Output of a DFT surrogate for known or invented materials

ML-r²SCAN predicts that As12Ir4La (C2/m, No. 12) has a bulk modulus B of 138 GPa.
ML-r²SCAN+U gives Ag3CuMn2O12Pd6(001) surface (C2/m, No. 12) an E_surf of 1.17 J/m^2.